ML-r2SCAN with HSE06 band edges predicts that PdZn on β-Ga2O3(-201) (remark: this method failed a lab check) has an electron injection barrier of 0.7 eV.
ML-r2SCAN+rVV10 gives amorphous In42Si39Sn19 oxide (remark: a learned potential made the glass) a density (d) of 5.0 g/cc.
ML-r2SCAN gives KLiGeO₃ [Pna2₁, orthorhombic] a static εr of 8.
ML-RPBE gives the (011̄2) surface plane of Ta₃Ti₉NbCr₃S₃₂ [R3̄m, rhombohedral] a N adsorption energy (RPBE) of 0.9 eV.
ML-r2SCAN+rVV10 with HSE06 band edges predicts that a film of tetragonal CsN₃ (110) on trigonal SrZn₂P₂ (0001) has a valence band offset of CsN₃ with respect to SrZn₂P₂ of -1.6 eV.
ML-r2SCAN+rVV10 predicts that Pnnm CaBr2(100) on Fd-3m Si(111), fit 2 (remark: this method failed a lab check) has an ideal work of separation of 0.9 J/m².
ML-G0W0 with spin-orbit coupling gives Al6In2Po8SeS3 [P321] an estimated energy gap of 1.5 eV.
ML-r2SCAN gives Zr₃Sn₂N₂ [R3̄m, rhombohedral] a G of 66 GPa.
ML-r2SCAN+rVV10 predicts that the neutral iodine vacancy in GdSeI [Pmmn, orthorhombic] (μ_I at the I-rich limit) has a defect formation energy of 3.6 eV.
ML-r2SCAN predicts that Lu₃Np₁₂PtS₃₆ [Pm, monoclinic] has a bulk modulus of 67 GPa.
ML-r2SCAN+rVV10 predicts that amorphous B-Hf-O (cation ratio B:Hf = 50:50) (remark: a learned potential made the glass) has a density (d) of 6.2 g/cc.
ML-HSE06 predicts that amorphous Sb28Ge25S47 (remark: a learned potential made the glass) has an estimated Eg (without band tails) of 1.9 eV.
ML-r2SCAN with HSE06 band edges gives chlorine on the nitrogen site in LaMg₂NbN₄ [Pmn2₁, orthorhombic] (in the growth environment that most promotes this defect) (remark: further charges may be stable) a defect formation energy E^f for a mid-gap Fermi level of 1.7 eV.
ML-HSE06 predicts that amorphous gallium-germanium-tellurium (10 at.% Ga, 33 at.% Ge and 57 at.% Te) (remark: a learned potential made the glass) has an estimated Eg (without band tails) of 1.3 eV.
ML-r2SCAN predicts that Ho₂Pd₂Pb [Cmmm, orthorhombic] has a bulk modulus of 88 GPa.
ML-r2SCAN+rVV10 gives Cs₂MnVS₄ [Fddd, orthorhombic] (absolute temperature 300 K) a lattice thermal conductivity κ_pure of isotopically pure material of 1.0 W/(m K).